| formula | functional | remark | ideal work of separation (W_sep) [J m⁻²] |
|---|---|---|---|
| SiC2N4(111) (Pn-3m)/V3S(101) (I-42m) | ML-r2SCAN+rVV10 | this method failed a lab check | 1.98 |
| Fm-3m RbCl(100) on P-4m2 AlInP2(112) [zincblende (110)] | ML-r2SCAN+rVV10 | this method failed a lab check | 0.25 |
| Mo2C(010) (Pbcn)/FePt(100) (P4/mmm) | ML-r2SCAN+rVV10 | this method failed a lab check | 4.60 |
| InSe(0001) (P6_3/mmc)/SnO2(100) (P4_2/mnm) | ML-r2SCAN+rVV10 | this method failed a lab check | 0.27 |
| RbN3(100) (I4/mcm)/HoN(100) (Fm-3m) | ML-r2SCAN+rVV10 | this method failed a lab check | 0.50 |
| P42/mnm MgF2(110) on I-42m Ag2BaGeS4(001) | ML-r2SCAN+rVV10 | this method failed a lab check | 0.42 |
| Fm-3m BaF2(111) on Cmcm Y3Ge4(001), fit 2 | ML-r2SCAN+rVV10 | this method failed a lab check | 0.86 |
| NiSi2(110) (Fm-3m)/Rh(111) (Fm-3m) | ML-r2SCAN+rVV10 | this method failed a lab check | 4.58 |
| Si2N2O(100) (Cmc2_1)/Sr3SiO5(110) (P4/ncc) | ML-r2SCAN+rVV10 | this method failed a lab check | 2.43 |
| Na2Se(111) (Fm-3m)/ScNbO4(010) (P2/c) | ML-r2SCAN+rVV10 | this method failed a lab check | 0.54 |
| Fm-3m LaN(100) on P-4m2 AlInAs2(112) [zincblende (110)] | ML-r2SCAN+rVV10 | this method failed a lab check | 0.90 |
| MgBr2(0001) (P-3m1)/Bi2TeO5(100) (Aem2) | ML-r2SCAN+rVV10 | this method failed a lab check | 0.21 |
| Ar(110) (Fm-3m)/Al4SiC4(10-10) (P6_3mc) | ML-r2SCAN+rVV10 | this method failed a lab check | 0.16 |
| BaB2O4(11-20) (R3c)/ZrPtGe(101) (Pnma) | ML-r2SCAN+rVV10 | this method failed a lab check | 1.44 |
| F-43m InP(100) on Pm-3m TbZn(110) | ML-r2SCAN+rVV10 | this method failed a lab check | 2.35 |
| P63/mmc Mg(0001) on Pbcn Mo2C(010) | ML-r2SCAN+rVV10 | this method failed a lab check | 2.92 |
| Pnma NiSi(111) on Pnma Mg2SiO4(100) | ML-r2SCAN+rVV10 | this method failed a lab check | 1.29 |
| P63/mmc Ti2AlC(0001) on Pm-3m MgAg(100), fit 2 | ML-r2SCAN+rVV10 | this method failed a lab check | 3.19 |
| AlF3(10-14) (R-3c)/Te(10-10) (P3_121) | ML-r2SCAN+rVV10 | this method failed a lab check | 0.24 |
| Pm-3m LaAlO3(110) on Pnma SnSe(100) | ML-r2SCAN+rVV10 | this method failed a lab check | 0.48 |
| CrB(010) (Cmcm)/BaTe2(100) (I4/mcm) | ML-r2SCAN+rVV10 | this method failed a lab check | 2.08 |
| InGaSb2(001) (P-4m2) [zincblende (100)]/GeO2(100) (P4_2/mnm) | ML-r2SCAN+rVV10 | this method failed a lab check | 0.49 |
| YTaO4(001) (P2/c)/ZnSb2O6(101) (P4_2/mnm) | ML-r2SCAN+rVV10 | this method failed a lab check | 1.64 |
| Fm-3m BaSe(100) on Imma Zn2SnO4(001) [spinel (100)] | ML-r2SCAN+rVV10 | this method failed a lab check | 1.06 |